Estimated by a model fitted to DFT

ML-estimated HSE06 predicts that a sodium–arsenic defect pair (Naᵢ–As_N) in alpha-GaN has a binding energy of the complex (energy released on pairing) for EF at the VBM of -0.13 eV.

ML-predicted r2SCAN gives germanium diffusing interstitially in bulk 2H-WS₂ (P6₃/mmc) (charge state 0) a migration barrier of 1.13 eV.